crystal & symmetry & functional & bulk modulus [GPa] \\
\hline
BaCo7GePd4 & P-3m1, No. 164 & ML-r2SCAN & 103 \\